# Properties predicted by machine learning for possibly hypothetical materials (not first-principles results)

CdF5 (space group Pnma) was studied in ML-r2SCAN+U+rVV10, where its electron effective mass equals 6.5 electron masses.
RbK₂AuO₂ (space group Pnnm) was studied in ML-r²SCAN, where its electron effective mass equals 1.12 electron masses.
Within ML-r2SCAN+rVV10, AlGe2Sb (space group I-42d) is found to have an electron effective mass of 0.235 electron masses.
Na₂ReN₃ (space group Cmc2₁) was studied in ML-r2SCAN, without spin-orbit coupling, over all directions, where its electron effective mass equals 1.46 electron masses.
Within ML-r2SCAN+rVV10, C₂₉H₂₉NO₈S₂ (space group P1) is found to have an electron effective mass of 11.7 electron masses.
Within ML-r2SCAN+rVV10, K2CeSbTe4 (space group P2/m) is found to have an electron effective mass of 0.49 electron masses.
Within ML-r²SCAN, Y3Se3Cl2F13 (space group C2) is found to have an electron effective mass of 2.9 electron masses.
Within ML-r²SCAN, NaYMgWO₆ (space group P2₁) is found to have an electron effective mass of 4.9 electron masses.
Within ML-r²SCAN, CsLiNd2Mo4O16 (space group C2/c) is found to have an electron effective mass of 8.5 electron masses.
K₃NpO₄ (space group P2/c) was studied in ML-r²SCAN, where its electron effective mass equals 21.4 electron masses.
Within ML-r2SCAN+rVV10, C₃Rb₅F₅O₂S (space group P2₁/c) is found to have an electron effective mass of 2.54 electron masses.
Within ML-r2SCAN+rVV10, InHfPSe₆ (space group P2₁/m) is found to have an electron effective mass of 0.54 electron masses.